# Values estimated by a neural network for materials that may not exist

formula	space group	theory	wavenumber of the highest-lying longitudinal polar phonon [1/cm]
K₂SbAsS₄	Pc	ML-r2SCAN and PBEsol+U	387
Tl10Ga3Cl19	C2/m	ML-r2SCAN+rVV10 and r2SCAN	363
Na₂FeGeS₄	Pc	ML-r2SCAN and HSE06	410
Ca₂AgN	R3̄m	ML-r2SCAN and r2SCAN+rVV10	500